About these data: all values are estimated by a machine-learned model of the named method and are neither calculated nor measured. Some random noise has been added.

The estimated HSE06 hybrid DFT value of the binding energy (positive if they attract) (between neutral defects) for C on Be's site next to interstitial H in wurtzite BeO (P63mc) is 1.90 eV.
Estimated binding energy (positive if they attract) (between neutral defects) for a defect pair of a ruthenium atom occupying a cerium lattice site and a strontium atom occupying a cerium lattice site in fluorite CeO2 (estimated HSE06 hybrid DFT): 0.11 eV.
We report the estimated HSE06 hybrid DFT E<sub>b</sub> (positive means attraction) for neutral pair from neutral constituents for the indium-vacancy pair (In<sub>Hf</sub>–V<sub>Zr</sub>) in monoclinic hafnium zirconium oxide (HfZrO<sub>4</sub>) (Pc, ordered alloy phase) as about 0.02 eV.
The estimated HSE06 hybrid DFT result for the association energy for neutral defects (positive = bound) of the vacancy–C complex (V_La–C_i) in A-La2O3 is 4.1 eV.
The predicted binding energy (positive if they attract) (between neutral defects) for the sulfur-titanium pair (S(i)–Ti(i)) in diamond (C), using estimated HSE06 hybrid DFT, is 6.0 eV.
Estimated association energy (energy released on pairing, with all species neutral) for a single Na adatom directly beside the Te monovacancy in 1L-MoTe₂ (estimated HSE06 hybrid DFT): 1.9 eV.
With the estimated HSE06 hybrid DFT functional, the complex binding energy (energy released on pairing) for neutral pair from neutral constituents for Cl on C's site next to interstitial Au in 4H-SiC (P63mc) works out to 1.6 eV.
